Estimates for ideal, clean interfaces

ML-r²SCAN+rVV10 gives NaCl-type ErAs (100) deposited on tetragonal CuAl$_2$ (101) a work of separation of 1.39 J/m².